{"compound": "amorphous Hf39Al33Si28 oxide", "method": "ML-r²SCAN with HSE06's shift", "remark": "a learned potential made the glass; this method failed a lab check", "n(633 nm)": 1.795}
{"compound": "Ti₀.₆₄Zn₀.₂₂Si₀.₁₄O₁.₇₈ glass", "method": "ML-r²SCAN with HSE06's shift", "remark": "a learned potential made the glass; this method failed a lab check", "n(633 nm)": 2.185}
{"compound": "zirconium lanthanum oxynitride glass (La/(Zr+La) = 0.14, N/(N+O) = 0.49)", "method": "ML-r²SCAN with HSE06's shift", "remark": "a learned potential made the glass; this method failed a lab check", "n(633 nm)": 2.565}
{"compound": "amorphous Al49B26Si25 oxide", "method": "ML-r²SCAN with HSE06's shift", "remark": "a learned potential made the glass; this method failed a lab check", "n(633 nm)": 1.557}
{"compound": "Ta₀.₆₅Sr₀.₁₉Ti₀.₁₆O₂.₁₃₅ glass", "method": "ML-r²SCAN with HSE06's shift", "remark": "a learned potential made the glass; this method failed a lab check", "n(633 nm)": 2.066}
{"compound": "amorphous Sb59Zn41 oxide", "method": "ML-r²SCAN with HSE06's shift", "remark": "a learned potential made the glass; this method failed a lab check", "n(633 nm)": 2.051}
{"compound": "amorphous Sn46Si45Sb9 oxide", "method": "ML-r²SCAN with HSE06's shift", "remark": "a learned potential made the glass; this method failed a lab check", "n(633 nm)": 1.770}
{"compound": "Al₀.₄₆Si₀.₂₂Ti₀.₁₈Hf₀.₁₄O₁.₇₇ glass", "method": "ML-r²SCAN with HSE06's shift", "remark": "a learned potential made the glass; this method failed a lab check", "n(633 nm)": 1.818}
{"compound": "amorphous B41Al22Si19Cu18 oxide", "method": "ML-r²SCAN with HSE06's shift", "remark": "a learned potential made the glass; this method failed a lab check", "n(633 nm)": 1.578}
{"compound": "silicon-nitrogen glass (70 at.% Si and 30 at.% N, 2.250 g/cc)", "method": "ML-r²SCAN with HSE06's shift", "remark": "a learned potential made the glass; this method failed a lab check", "n(633 nm)": 3.32}
{"compound": "Nb₀.₅₈Zr₀.₄₂O₂.₂₉ glass", "method": "ML-r²SCAN with HSE06's shift", "remark": "a learned potential made the glass; this method failed a lab check", "n(633 nm)": 2.193}
{"compound": "B₀.₆₇Sr₀.₃₃O₁.₃₃₅ glass", "method": "ML-r²SCAN with HSE06's shift", "remark": "a learned potential made the glass; this method failed a lab check", "n(633 nm)": 1.615}
{"compound": "Al₀.₅₅La₀.₃₈Ti₀.₀₇O₁.₅₃₅ glass", "method": "ML-r²SCAN with HSE06's shift", "remark": "a learned potential made the glass; this method failed a lab check", "n(633 nm)": 1.875}
{"compound": "amorphous La64Hf36 oxide", "method": "ML-r²SCAN with HSE06's shift", "remark": "a learned potential made the glass; this method failed a lab check", "n(633 nm)": 2.066}
{"compound": "Hf₀.₃₄C₀.₅N₀.₀₇H₀.₀₉ glass (2.044 g/cc)", "method": "ML-r²SCAN with HSE06's shift", "remark": "a learned potential made the glass; this method failed a lab check", "n(633 nm)": 2.69}
{"compound": "Si–B–N glass (64 at.% Si, 4 at.% B and 32 at.% N, 2.603 g/cc)", "method": "ML-r²SCAN with HSE06's shift", "remark": "a learned potential made the glass; this method failed a lab check", "n(633 nm)": 3.34}
{"compound": "Sn₀.₄₁W₀.₃₂In₀.₂₇O₂.₁₈₅ glass", "method": "ML-r²SCAN with HSE06's shift", "remark": "a learned potential made the glass; this method failed a lab check", "n(633 nm)": 2.020}
{"compound": "Si₀.₇₂Ta₀.₁₇W₀.₁₁O₂.₁₉₅ glass", "method": "ML-r²SCAN with HSE06's shift", "remark": "a learned potential made the glass; this method failed a lab check", "n(633 nm)": 1.628}
{"compound": "Bi₀.₈₂N₀.₁₈ glass (2.488 g/cc)", "method": "ML-r²SCAN with HSE06's shift", "remark": "a learned potential made the glass; this method failed a lab check", "n(633 nm)": 3.01}
{"compound": "amorphous Te85Si15 oxide", "method": "ML-r²SCAN with HSE06's shift", "remark": "a learned potential made the glass; this method failed a lab check", "n(633 nm)": 2.097}
{"compound": "Si₀.₈₃Al₀.₁₄Ca₀.₀₃O₁.₉ glass", "method": "ML-r²SCAN with HSE06's shift", "remark": "a learned potential made the glass; this method failed a lab check", "n(633 nm)": 1.486}
{"compound": "W₀.₅Nb₀.₅O₂.₇₅ glass", "method": "ML-r²SCAN with HSE06's shift", "remark": "a learned potential made the glass; this method failed a lab check", "n(633 nm)": 1.970}
{"compound": "amorphous B89Ni11 oxide", "method": "ML-r²SCAN with HSE06's shift", "remark": "a learned potential made the glass; this method failed a lab check", "n(633 nm)": 1.521}
{"compound": "In₀.₇₈Hf₀.₁₃Ga₀.₀₉O₁.₅₆ glass", "method": "ML-r²SCAN with HSE06's shift", "remark": "a learned potential made the glass; this method failed a lab check", "n(633 nm)": 2.094}
{"compound": "gallium oxynitride glass (N/(N+O) = 0.89)", "method": "ML-r²SCAN with HSE06's shift", "remark": "a learned potential made the glass; this method failed a lab check", "n(633 nm)": 2.219}
{"compound": "Si₀.₇₁Sr₀.₂₉O₁.₇₁ glass", "method": "ML-r²SCAN with HSE06's shift", "remark": "a learned potential made the glass; this method failed a lab check", "n(633 nm)": 1.567}
{"compound": "amorphous In95Zr5 oxide", "method": "ML-r²SCAN with HSE06's shift", "remark": "a learned potential made the glass; this method failed a lab check", "n(633 nm)": 2.148}
{"compound": "amorphous In71Cu29 oxide", "method": "ML-r²SCAN with HSE06's shift", "remark": "a learned potential made the glass; this method failed a lab check", "n(633 nm)": 2.177}
{"compound": "Si₀.₅₂Ba₀.₃₇Zr₀.₁₁O₁.₆₃ glass", "method": "ML-r²SCAN with HSE06's shift", "remark": "a learned potential made the glass; this method failed a lab check", "n(633 nm)": 1.695}
{"compound": "Ga₀.₇₉Zn₀.₂₁O₁.₄ glass", "method": "ML-r²SCAN with HSE06's shift", "remark": "a learned potential made the glass; this method failed a lab check", "n(633 nm)": 1.902}
{"compound": "Te₀.₇Ta₀.₃O₂.₁₅ glass", "method": "ML-r²SCAN with HSE06's shift", "remark": "a learned potential made the glass; this method failed a lab check", "n(633 nm)": 2.163}
{"compound": "amorphous Si70Zn21Bi9 oxynitride with 26% N", "method": "ML-r²SCAN with HSE06's shift", "remark": "a learned potential made the glass; this method failed a lab check", "n(633 nm)": 1.784}